## Ac2MgGeO6 in P2_1/c, monoclinic, at T = 300 K
ML-r2SCAN+U results
isotopically pure lattice thermal conductivity: 4.0 W/(m K)

## CsGaSe2 in C2/c, monoclinic
ML-DFT (r2SCAN) results
mean lattice thermal conductivity with one isotope of each element at 300 K by the Boltzmann equation in r2SCAN: 0.87 W/(m K)

## BeHfN2 in P3m1, trigonal
ML-DFT (r2SCAN) results
mean lattice thermal conductivity with one isotope of each element at 300 K by the Boltzmann equation in r2SCAN: 10.6 W/(m K)

## ZnRuO4 in P2/c, monoclinic, at T = 300 K
ML-DFT (r2SCAN) results
isotopically pure lattice thermal conductivity: 5.2 W/(m K)

## Cs2CN2 in C2/m, monoclinic
ML-DFT (r2SCAN) results
mean lattice thermal conductivity with one isotope of each element at 300 K by the Boltzmann equation in r2SCAN: 0.99 W/(m K)

## Cs11Ga3Ag6S13 in R3, rhombohedral, temperature: 300
ML-r2SCAN+rVV10 results
mean lattice thermal conductivity with one isotope of each element at 300 K by the Boltzmann equation in r2SCAN: 0.269 W/(m K)

## LuGaO2 in R3m, rhombohedral, temperature: 300
ML-r2SCAN+rVV10 results
mean lattice thermal conductivity with one isotope of each element at 300 K by the Boltzmann equation in r2SCAN: 9.1 W/(m K)

## Cu2BeO4 in Pnma, orthorhombic
ML-DFT (r2SCAN) results
mean lattice thermal conductivity with one isotope of each element at 300 K by the Boltzmann equation in r2SCAN: 26.7 W/(m K)